# Machine-learning estimates for known or invented materials

We ran ML-r2SCAN+rVV10 on Th₂H₂TeS₂ in P1̄ and found that its B0 is 67 GPa.

When SrPdAuGa₂ in I4̄m2 is calculated with ML-LDA, the estimated band gap Eg is 0.00 eV.

When Sc₃Al₃TiTe₈ in R3̄m is calculated with ML-r2SCAN+rVV10, the formation enthalpy is -0.91 eV/atom.

When C₈H₁₂ClN₃O₃Se in P2₁ is calculated with ML-HSE06, the estimated band gap Eg is 3.99 eV.